Predictions of a model fitted to DFT for materials that may not exist (not calculations)

Calculations on Ag2BiGaTe4 (Fmm2, orthorhombic) with ML-HSE06 yield a predicted energy band gap of 0.41 eV. With ML-DD-RSH-CAM with spin-orbit coupling, we obtain for CaGaO(AlO3) (Ccc2) a predicted energy band gap of 7.74 eV.